ML-r²SCAN predicts that Ti alloyed with Sr (T = 750 K) has a free energy of segregation to grain boundaries of -0.47 eV. ML-r²SCAN gives Pd alloyed with V (T = 400 K) a free energy of segregation to grain boundaries of -0.11 eV. ML-r²SCAN predicts that Rh alloyed with Zr (T = 600 K) has a free energy of segregation to grain boundaries of -0.56 eV. ML-r²SCAN predicts that P solute in hcp Co at 900 K has a free energy of segregation to grain boundaries of -0.75 eV. ML-r²SCAN predicts that Zr in Ta at 750 K has a free energy of segregation to grain boundaries of -0.52 eV. ML-r²SCAN gives Ba in Pt at 550 K a free energy of segregation to grain boundaries of -1.98 eV. ML-r²SCAN gives W alloyed with C (T = 750 K) a free energy of segregation to grain boundaries of -2.81 eV. ML-r²SCAN predicts that Rh alloyed with Ba (T = 500 K) has a free energy of segregation to grain boundaries of -2.18 eV. ML-r²SCAN gives Ge in Ni at 800 K a free energy of segregation to grain boundaries of -0.36 eV. ML-r²SCAN gives Al alloyed with Re (T = 500 K) a free energy of segregation to grain boundaries of -0.30 eV. ML-r²SCAN predicts that Al alloyed with B (T = 450 K) has a free energy of segregation to grain boundaries of -0.86 eV. ML-r²SCAN gives Cu alloyed with In (T = 700 K) a free energy of segregation to grain boundaries of -0.55 eV. ML-r²SCAN gives Cu alloyed with Sr (T = 400 K) a free energy of segregation to grain boundaries of -2.00 eV. ML-r²SCAN gives Al alloyed with Cl (T = 600 K) a free energy of segregation to grain boundaries of -1.41 eV. ML-r²SCAN predicts that Ta alloyed with N (T = 550 K) has a free energy of segregation to grain boundaries of -1.31 eV. ML-r²SCAN predicts that Ag alloyed with Mn (T = 850 K) has a free energy of segregation to grain boundaries of -0.01 eV. ML-r²SCAN gives Pt alloyed with Co (T = 550 K) a free energy of segregation to grain boundaries of 0.04 eV. ML-r²SCAN gives Pt alloyed with Nb (T = 900 K) a free energy of segregation to grain boundaries of -0.04 eV. ML-r²SCAN gives N solute in hcp Co at 650 K a free energy of segregation to grain boundaries of -0.51 eV. ML-r²SCAN gives Cu alloyed with Tc (T = 900 K) a free energy of segregation to grain boundaries of -0.29 eV. ML-r²SCAN gives Ta alloyed with Ru (T = 800 K) a free energy of segregation to grain boundaries of -0.43 eV. ML-r²SCAN gives Rh alloyed with In (T = 400 K) a free energy of segregation to grain boundaries of -0.56 eV. ML-r²SCAN gives Rh in Pd at 550 K a free energy of segregation to grain boundaries of -0.11 eV. ML-r²SCAN predicts that Ni alloyed with Nb (T = 650 K) has a free energy of segregation to grain boundaries of -0.61 eV.